Approximate values: calculated results with some random noise added.

Approximate DFT-HSE06 predicts the binding energy (positive if they attract) (F_O(+1) + v_Hf(+1) → F_O–v_Hf(+2)) for F on O's site next to a vacancy of Hf in monoclinic HfO2 (P21/c) (remark: the host may rearrange around F_O–v_Hf(+2); a lower state of F_O–v_Hf(+2) may be missing; v_Hf(+1) can rearrange into a lower defect; the host may rearrange around v_Hf(+1); a lower state of v_Hf(+1) may be missing) to be about -0.24 eV.
Checked the approximate r²SCAN (VASP, relaxed, force limit: 0.1, k points: 4, spin orbit: False) shift of the electron barrier for Sn for Si in plane 1 (site 1, with 3 Ti, 2 Ge and 1 Si as neighbours) at a contact of amorphous Ti0.62(Si,Ge)0.38 on Si0.5Ge0.5, sample 3 and got about -0.11 eV.
Approximate PBE0 puts the binding energy (positive if they attract) (Si_Al(+1) + v_Al(+1) → Si_Al–v_Al(+2)) for the complex formed by a substitutional Si impurity at the Al site and the Al vacancy in AlN (remark: v_Al can rearrange into a lower defect) at -0.47 eV.
For the complex formed by a substitutional Zr impurity at the Hf site and the H interstitial in monoclinic HfO2 (No. 14), the approximate DFT-r2SCAN metastable transition level above valence band (0/-1) is about 2.50 eV.
With the approximate r²SCAN (VASP, relaxed) functional, the shift of the electron barrier for As_Si at the a-Co0.50Si0.50/Si contact (plane 4, site 2, 4 Si neighbours, sample 2) works out to about -0.8 eV.
According to approximate r²SCAN (Ansatz, on a learned potential's structure, mesh ang: 24, spin orbit: True), the segregation energy per defect for the W Σ3(112) grain boundary with Si substituted at the tight site equals -0.5 eV.
The approximate DFT-HSE06 functional places the migration barrier (within the (0 0 1) plane) for migration of the Ta interstitial in rhombohedral YOF (q=+5) (remark: In r2SCAN a form with the displaced host atom further from the guest, or the host further rearranged, lies up to 0.3 eV below the lowest compact form; In r2SCAN the search met a form with two or more host atoms on other elements' sites, 3.6 eV under the path's top; The r2SCAN search in 96 sites also met a path whose top is at only about 2.0 eV) at about 3.62 eV.
The value we adopt for the approximate DFT-r2SCAN top of the highest hop in which the guest moves of diffusion of the N_C-V_C complex in diamond-cubic C (q=0, unpaired electrons: 1) is about 4.97 eV.
Our approximate r²SCAN+rVV10 with HSE06 band edges estimate of the electron barrier from the lower sheet into the upper for monolayer WTe2 stacked on monolayer WSeS is 0.76 eV.
Result for migration of the W interstitial in tetragonal SnO (q=+2, unpaired electrons: 2) (remark: The search reached its limit of time before it had tried every likely hop, so a lower path is likelier than usual; r2SCAN's barrier changed by +0.36 eV from the smaller supercell to the larger, so it may not be converged in the cell's size; If the spin changes on the way, to 0 unpaired electrons, the barrier in r2SCAN could be as low as 2.15 eV; If the spin changes on the way, to 0 unpaired electrons, the barrier in HSE06 could be as low as 2.08 eV), approximate DFT-r2SCAN level, upper bound on the migration barrier (in all three dimensions): 2.9 eV.
The segregation energy from the bulk that approximate HSE06+SOC assigns to In_Si at the a-Ti0.33Si0.67/Si contact (plane 3, site 1, 4 Si neighbours, sample 4) is -0.31 eV.
The predicted electron barrier from the lower sheet into the upper for ZrS3 on HfNBr, using approximate r²SCAN+rVV10 with HSE06 band edges, is -0.6 eV.
The segregation energy at the deepest site that approximate DFT-r2SCAN assigns to Ta in Cu at 500 K is -0.7 eV.
With exchange and correlation described by approximate DFT-r2SCAN, the transition level above valence band (+1/0) for the complex formed by the F vacancy and the F vacancy in fluorite CaF2 is 6.6 eV.
The value we adopt for the approximate DFT-r2SCAN upper bound on the migration barrier (in all three dimensions) of migration of the Ag interstitial in ordered crystalline InGaZnO4 (q=+1) is 3.1 eV.
Our approximate PBE0 estimate of the transition level above valence band (+1/0) for the complex formed by a substitutional Mg impurity at the Si site and the Li interstitial in alpha-quartz SiO2 is about 1.5 eV.
For the transition level below conduction band (+1/0) for the complex formed by a substitutional C impurity at the B site and the H interstitial in c-BN, the approximate DFT-HSE06 value is 3.2 eV.
